Estimated by a model fitted to DFT

Task: estimate the ML-predicted HSE06 result for a Cl_O substitution paired with substitutional selenium on the oxygen sublattice in α-Al2O3.
Answer: pair binding energy at total charge +2 0.12 eV

Q: What does surrogate HSE06 give for Al on Zr's site next to Sn on Zr's site in baddeleyite (ZrO2)?
A: The binding energy, neutral complex from neutral partners is 0.18 eV.

Task: estimate the ML-HSE06 result for F on As's site next to interstitial vanadium (V, which isn't a vacancy) in zinc-blende AlAs (F-43m).
Answer: binding energy E_b for F_As^2+ + vanadium_i^+ ⇌ (F_As–vanadium_i)^3+ (energy cost of separating the pair) -0.11 eV

Task: estimate the estimated HSE06 result for the Ta_Ga substitutional defect directly beside a single As atom replacing P in 3C-GaP.
Answer: binding energy of the pair in charge state +1 0.16 eV

Q: What does ML-predicted HSE06 give for a complex of the Ni interstitial and one Ni atom in an interstitial position at nearest-neighbour separation in hexagonal GaN?
A: The equilibrium binding energy at the conduction band's bottom is 0.4 eV.

Task: estimate the ML-estimated HSE06 result for mobile interstitial Zn with charge 0 in bixbyite In2O3.
Answer: rate-limiting migration barrier 0.53 eV

Task: estimate the ML-estimated HSE06 result for Al on the Si sublattice paired with a vacancy on the Si sublattice at nearest-neighbour distance in diamond cubic Si (Fd-3m) (remark: shallow levels aren't counted).
Answer: 0/-1 charge-state transition energy above the VBM 0.57 eV

Task: estimate the ML-predicted HSE06 result for a nearest-neighbor pair of Zr at a Ce site and N replacing an O atom in fluorite CeO2 (remark: shallow levels aren't counted).
Answer: ε(+4/+3) above the valence band maximum 1.42 eV